crystal & space group & functional & result \\
\hline
FeTiB2O6 & Immm & ML-r2SCAN and HSE06 & ion-clamped dielectric constant 4.07 \\
ordered MgTe$_{0.25}$S$_{0.75}$ & P-43m & ML-DFT (r2SCAN) & high-frequency dielectric constant ε$_{∞}$ (r2SCAN) 4.16 \\
BeSe & P42/mnm & ML-hybrid DFT (HSE06) & ion-clamped dielectric constant 5.26 \\
SrSb$_{6}$Pb$_{2}$O$_{18}$ & P-1 & ML-hybrid DFT (HSE06) & ion-clamped dielectric constant 3.92 \\
CePu$_{4}$O$_{10}$ & I4/mmm & ML-hybrid DFT (HSE06) & ion-clamped dielectric constant 5.46 \\
Ag3SbSe3 & R3c & ML-hybrid DFT (HSE06) & ion-clamped dielectric constant 9.1 \\
CaCo2Cl6 & P-31m & ML-hybrid DFT (HSE06) & ion-clamped dielectric constant 3.13 \\
Sr2CrVO6 & Fm-3m & ML-hybrid DFT (HSE06) & ion-clamped dielectric constant 6.24 \\
ordered Ba$_{0.5}$Ca$_{1.5}$Se$_{7.5}$S$_{3.5}$ & R3m & ML-r2SCAN and r2SCAN+rVV10 & ion-clamped dielectric constant 6.13 \\
Fe$_{3}$CoPtO$_{6}$ & C2/c & ML-hybrid DFT (HSE06) & ion-clamped dielectric constant 5.97 \\
Ca$_{2}$Hf$_{3}$O$_{8}$ & C2/m & ML-hybrid DFT (HSE06) & ion-clamped dielectric constant 3.42 \\
ordered BaAl$_{2}$SiSe$_{1.5}$S$_{4.5}$ & Pmm2 & ML-r2SCANh & ion-clamped dielectric constant 4.51 \\